Predictions of a model fitted to DFT for known or invented materials

Crystal & Symmetry & Theory & Effective mass (holes) [m_0] \\
\hline
triclinic K5Rb3Li2Si5Te15 & No. 2 & ML-r2SCAN meta-GGA & 2.79 \\
tetragonal Rb2TcI2Cl3F & No. 107 & ML-r²SCAN+rVV10 & 1.70 \\